Surrogate-model predictions

ML-estimated r²SCAN+rVV10 gives the monoclinic Nb2Se3(10-1)/hexagonal BaAg5(11-21) interface a work of separation of 1.01 J/m².
ML-estimated r²SCAN+rVV10 predicts that the full-Heusler Co2FeAl(110)/trigonal GeO2(10-10) interface (remark: this method failed a lab check: work of separation) has a work of separation of 2.64 J/m².